Estimates for ideal, clean interfaces

ML-r2SCAN+rVV10 predicts that trigonal La2O2Se(01-11) deposited on orthorhombic KO(110) has a work of separation of 0.67 J/m².
ML-r2SCAN+rVV10 gives the Y(0001)–molybdenum disilicide-type MoSi2(110) interface (remark: this method has passed no lab check, and failed one on pairs that react) a work of separation of 3.08 J/m².
ML-r2SCAN+rVV10 gives hexagonal Co(0001) deposited on tetragonal TiSb2(101) a work of separation of 2.87 J/m².
ML-r2SCAN+rVV10 predicts that tetragonal Cu2CdSiTe4(001) deposited on cubic SnF3(100) has a work of separation of 0.41 J/m².
ML-r2SCAN+rVV10 predicts that tetragonal Mn2Au(001) deposited on tetragonal CsAuCl3(001) (remark: this method failed a lab check: work of separation) has a work of separation of 1.21 J/m².
ML-r2SCAN+rVV10 gives tetragonal LaSF(001) deposited on cubic CdS(110) a work of separation of 0.73 J/m².
ML-r2SCAN+rVV10 gives hexagonal LaZn5(0001) deposited on rhombohedral PdCoO2(01-15) a work of separation of 3 J/m².
ML-r2SCAN+rVV10 gives rhombohedral Ni3S2(10-11) deposited on cubic ScSb(100) a work of separation of 1.66 J/m².
ML-r2SCAN+rVV10 gives Cmcm SnSe(010) on R-3m RbDyS2(0001) a work of separation of 0.23 J/m².
ML-r2SCAN+rVV10 predicts that P4/mmm TiAl(101) on Pnma GdScO3(100) (remark: this method failed a lab check: work of separation) has a work of separation of 1.87 J/m².
ML-r2SCAN+rVV10 predicts that orthorhombic LaYO3(001) deposited on cubic SnF3(110) has a work of separation of 1.34 J/m².
ML-r2SCAN+rVV10 predicts that hexagonal Nb3S4(10-10) deposited on cubic MgAu(110) has a work of separation of 1.69 J/m².